Q: What does ML-r²SCAN give for amorphous Si47H35C18 at 2.307 g/cm³ (remark: a learned potential made the glass)?
A: The static dielectric constant is 12.

Q: What does an ML model of a dielectric-dependent hybrid+SOC give for β-In0.25Ga1.75O3/β-LaIn0.5Sc0.5O3 on β-AlIn0.25Ga0.75O3(−201) (remark: this method failed a lab check)?
A: The hole barrier from β-In0.25Ga1.75O3 into β-LaIn0.5Sc0.5O3 is -0.2 eV.